Estimates for ideal, clean interfaces

- cubic Ba$_{3}$SnO (111) grown on tetragonal Bi$_{2}$O$_{2}$Te (101): ML-r²SCAN+rVV10 (remark: this method failed a lab check: work of separation) work of separation 1.7 J/m²
- cubic ZnSe (110) grown on rhombohedral RbTbSe$_{2}$ (10-11): ML-r²SCAN+rVV10 work of separation 0.3 J/m²